Surrogate-model predictions

{"compound": "monoclinic HfO2", "system": "pair made of Hf-site Y and a N interstitial", "method": "ML-HSE06", "binding energy Eb (EF at the CBM, energy released on pairing) [eV]": -0.35}
{"compound": "hexagonal GaN", "system": "pair made of Ga-site Si and a Ga vacancy", "method": "estimated HSE06", "binding energy Eb (neutral pair from neutral constituents, energy released on pairing) [eV]": 2.66}
{"compound": "monoclinic ZrO2", "space_group": "P21/c", "system": "pair made of Zr-site Ba and a Be interstitial", "method": "ML-estimated HSE06", "binding energy Eb ((Ba_{Zr}-Be_{i})^2+ formed from Ba_{Zr}^0 + Be_{i}^2+, energy released on pairing) [eV]": 0.4}
{"compound": "theta-Al2O3", "system": "pair made of Al-site La and Al-site Mg", "method": "estimated HSE06", "binding energy Eb ((La_{Al}-Mg_{Al})^+ formed from La_{Al}^+ + Mg_{Al}^0, energy released on pairing) [eV]": 0.77}